Estimates, from a fitted model

# ML-estimated band gap [electron-volts]
Nd1.2Pr0.8O3 4.4
SbAgS6Se2 1.8
K6Pd9WS14 1.6
MnZn(SiN2)2 3.8
Cs2Dy6Si3Te14 1.1
CuIn0.66Ga0.34S2 1.7
Sc0.01Cd0.99O 2.5
monoclinic Ba1.4Sr0.6SiSe2S2 (#11) 3.4
MnAl0.1In1.9PbS5 1.5
Gd1.92Bi0.08TeO2 2.1
Ba3GeSb2S8 2.0
SeI4 1.2
HfBeN2 2.7
InSb0.99N0.01 0.13
CsNbO7S2 3.8
Sr0.09Pb0.91Se 0.39
Rb2AgRhBr6 1.7
Dy2HfSe5 0.8
TaMgO2N 3.0
In8Ag8Ge3S22 2.1
Sr0.4Pb0.6Se 1.4
SrCd0.99SiHg0.01S4 3.6
Zn4P2Br3 2.5
EuYV2O8 3.2
WO2.9S0.1 2.5
Ba2CdNiIr2S7 0.79
NaLa2AgSe4 2.1
diamminenickel(II) chloride 3.6
Ba3Pr2(AsS4)4 2.5
Ba0.85Ni0.15O 2.6
BaPrCuO3 2.8
TmInS3 2.1